Estimates, from a fitted model

Table. ML-estimated volume per atom [Å³ per atom].
InLa5Zn2 is 30.9
CsFeW2O8 is 18.02
LuZn2Ge2 (I4/mmm) is 18.39
ErV4HO12 is 12.76
H8CuTe4Pb2C4Br2 is 19.06
Cd7P6H4O24 (P-1) is 11.64
K2Mo4S13 is 24.1
Nb3Te2 is 21.4
K2In6Si3Te14 is 34.0
Ga4H9Cl2Ge is 16.03
Ba2AlCoPO3 is 16.97
Sr2PtRhO6 is 12.33
Ir5P3 is 14.02
K3B3S10 (P-1) is 22.3
Yb4Al5Br2 is 24.0
H5AsNO3F is 9.51